Rough figures, taken from calculations and perturbed at random

Compound & Space group & Case & Functional & Remark & Result \\
\hline
diamond cubic silicon & No. 227 & Bi(Si)-H(i) pair & approximate HSE06 & at or just beyond a band edge in HSE06 & (0/2+) CTL below the CBM 1.06 eV \\
ordered Hf0.5Zr0.5O2 & No. 7 & Ga(Hf)-Ti(Hf) pair, alloy in an ordered configuration & approximate HSE06 & some electrons of Ga_Hf–Ti_Hf(-4) may be the host's own; the host may rearrange around Ga_Hf–Ti_Hf(-4) & (4−/3−) CTL below the CBM -0.07 eV \\